compound, method, remark, formation energy per atom [eV atom⁻¹]
amorphous Cu43Zr32Si25 (at.%), ML-r²SCAN, a learned potential made the glass, -0.36
"amorphous ZrO2–P2O5 (94.2 mol% ZrO2, 5.8 mol% P2O5)", ML-r2SCAN+rVV10, a learned potential made the glass, -3.52
amorphous Cu83N17 (at.%), ML-r²SCAN, a learned potential made the glass, 0.29
amorphous Si52C48 (2.475 g/cm3), ML-r2SCAN+rVV10, a learned potential made the glass, 0.29
"amorphous HfO2–TiO2–SiO2 (43 mol% HfO2, 39 mol% TiO2, 18 mol% SiO2)", ML-r2SCAN+rVV10, a learned potential made the glass, -3.41
amorphous Si34C34B25N7 (2.071 g/cm3), ML-r2SCAN+rVV10, a learned potential made the glass, 0.21
amorphous Sb41Te49S10 (at.%), ML-r2SCAN+rVV10, a learned potential made the glass, -0.02
"amorphous TiO2–Al2O3–GeO2 (78.2 mol% TiO2, 14.9 mol% Al2O3, 6.9 mol% GeO2)", ML-r2SCAN+rVV10, a learned potential made the glass, -3.18
amorphous Si0.53Y0.47O1.02N0.5, ML-r2SCAN+rVV10, a learned potential made the glass, -2.76
amorphous In85C15 oxide, ML-r2SCAN+rVV10, a learned potential made the glass, -1.85
"amorphous Sc26C74 (at.%, 2.171 g/cm3)", ML-r2SCAN+rVV10, a learned potential made the glass, -0.06
"amorphous ZnO–Ga2O3 (90.7 mol% ZnO, 9.3 mol% Ga2O3)", ML-r2SCAN+rVV10, a learned potential made the glass, -1.62
"amorphous Zr42O58 (at.%, 2.778 g/cm3)", ML-r2SCAN+rVV10, a learned potential made the glass, -3.13
amorphous Ta58Se42 oxide, ML-r2SCAN+rVV10, a learned potential made the glass, -2.30
"amorphous P2O5–CaO (47.1 mol% P2O5, 52.9 mol% CaO)", ML-r2SCAN+rVV10, a learned potential made the glass, -2.78
amorphous Ta69B15Zr16, ML-r²SCAN, a learned potential made the glass, 0.02
amorphous Cu49Zn15Al14B22 (at.%), ML-r²SCAN, a learned potential made the glass, 0.03
amorphous Ba75Si25 oxide, ML-r2SCAN+rVV10, a learned potential made the glass, -3.11
amorphous Ba0.47Lu0.28Si0.25O1.08N0.21, ML-r2SCAN+rVV10, a learned potential made the glass, -2.98
amorphous Zr80H20 (2.182 g/cm3), ML-r2SCAN+rVV10, a learned potential made the glass, -0.08
"amorphous ZnO–SiO2–Nb2O5 (56.5 mol% ZnO, 38.7 mol% SiO2, 4.7 mol% Nb2O5)", ML-r2SCAN+rVV10, a learned potential made the glass, -2.35
"amorphous SiO2–ZrO2 (64 mol% SiO2, 36 mol% ZrO2)", ML-r2SCAN+rVV10, a learned potential made the glass, -3.18
"amorphous Ta63C15N19H3 (at.%, 2.604 g/cm3)", ML-r2SCAN+rVV10, a learned potential made the glass, -0.32
"amorphous In2O3–TeO2–ZnO–HfO2 (27.4 mol% In2O3, 30.6 mol% TeO2, 24.2 mol% ZnO, 17.8 mol% HfO2)", ML-r2SCAN+rVV10, a learned potential made the glass, -1.98
"amorphous MgO–In2O3–WO3–SnO2 (47.6 mol% MgO, 19 mol% In2O3, 20.2 mol% WO3, 13.1 mol% SnO2)", ML-r2SCAN+rVV10, a learned potential made the glass, -2.27
amorphous La70Co30 oxynitride with 50% N, ML-r2SCAN+rVV10, a learned potential made the glass, -2.18
amorphous Si69La21Ti10 oxide, ML-r2SCAN+rVV10, a learned potential made the glass, -3.18
amorphous B0.71Sn0.29O0.95N0.47, ML-r2SCAN+rVV10, a learned potential made the glass, -1.68
amorphous Hf23Si63B14 (at.%), ML-r²SCAN, a learned potential made the glass, -0.09
amorphous Al69Si26Zr5 oxynitride with 46% N, ML-r2SCAN+rVV10, a learned potential made the glass, -2.25
"amorphous In2O3–WO3–SiO2 (62.6 mol% In2O3, 29.3 mol% WO3, 8.1 mol% SiO2)", ML-r2SCAN+rVV10, a learned potential made the glass, -1.97
"amorphous Al2O3–TiO2–SrO–Bi2O3 (59.5 mol% Al2O3, 19.8 mol% TiO2, 14.9 mol% SrO, 5.8 mol% Bi2O3)", ML-r2SCAN+rVV10, a learned potential made the glass, -3.14